Estimated by a model fitted to DFT

According to estimated HSE06, Sb at a site normally held by Ga with one Mg atom in place of a host Ga atom as its nearest neighbour in zinc-blende GaAs (F-43m) has a binding energy with the Fermi level at the conduction band's bottom of 0.54 eV.

According to ML-estimated HSE06, a complex of substitutional Al on the Hf sublattice and a Li_Hf substitution in monoclinic HfO2 has a stabilization energy of the pair in Al_Hf(-1) + Li_Hf(-3) → Al_Hf–Li_Hf(-4) of -0.17 eV.

At the estimated HSE06 level, As on O's site next to P on Al's site in α-Al2O3 (R-3c) (remark: shallow levels aren't counted) shows a thermodynamic charge transition level (-1/-3) from the valence band of 6.58 eV.

At the surrogate HSE06 level, a nearest-neighbor pair of Sn in place of one Al atom and Mg replacing an Al atom in 2H-AlN shows an energy released by the reaction Mg_Al(-1) + Sn_Al(-1) → Mg_Al–Sn_Al(-2) of -0.32 eV.